# Estimates from a network trained on simulations for known or invented materials (not calculations)

Ga8O5(ScO4)(ScO3)3 in Cm, (001) surface
functional: ML-DFT (r2SCAN)
adsorption energy of COOH by r2SCAN: -0.1 eV